{"formula": "Y₃ScMg₁₂", "sg": "P4/mmm", "xc": "ML-r2SCAN", "plasma frequency [eV]": 4.06}
{"formula": "NdZn₂B₂C", "sg": "I4/mmm", "xc": "ML-r2SCAN", "plasma frequency [eV]": 4.96}
{"formula": "U3V9B24Ir8W24", "sg": "P-3m1", "xc": "ML-r2SCAN", "plasma frequency [eV]": 2.57}
{"formula": "Ti₄₅Se₁₆", "sg": "C2/m", "xc": "ML-r2SCAN+rVV10", "plasma frequency [eV]": 1.38}
{"formula": "Mg₆MnCo₅", "sg": "Immm", "xc": "ML-r2SCAN", "plasma frequency [eV]": 2.91}
{"formula": "La₃ScCu₂", "sg": "Ibam", "xc": "ML-r2SCAN+rVV10", "plasma frequency [eV]": 2.82}
{"formula": "NiPdIr₂", "sg": "Pmm2", "xc": "ML-r2SCAN", "plasma frequency [eV]": 5.52}
{"formula": "CaNi4Ag8", "sg": "P3", "xc": "ML-r2SCAN", "plasma frequency [eV]": 3.92}